crystal	symmetry	system	theory	ionization energy [eV]
Mg2VN3(010) surface	C2/c	-	ML-DFT-r2SCAN	4.2
Sr3TeMoO8	P-1	(010) surface	ML-DFT-r2SCAN	5.1
Sr2MnWO6(10-2) surface	P21/c	-	ML-DFT-r2SCAN	3.5
RhAsO4(100) surface	Pnma	-	ML-DFT-r2SCAN	6.7